- monoclinic Cu₃H₂O₈Pt₂ (space group P2₁/c): ML-r²SCAN shifted to the HSE06 gap Δn at 589 nm 0.136
- orthorhombic H₅SbZn (space group Cmcm): ML-r²SCAN shifted to the HSE06 gap Δn at 589 nm 0.203
- monoclinic At₄Br₂CeCs₂ (space group C2/m): ML-r²SCAN+rVV10 shifted to the HSE06 gap Δn at 589 nm 0.38
- monoclinic Br₃KLiNa (space group P2₁/m): ML-r²SCAN+rVV10 shifted to the HSE06 gap Δn at 589 nm 0.0081